Estimates from a network trained on simulations for real and hypothetical materials (not calculations).

| crystal | symmetry | method | bulk modulus K [GPa] |
|---|---|---|---|
| Ba₂Ca₃Si₂N₆ | C2/m | ML-r²SCAN | 90 |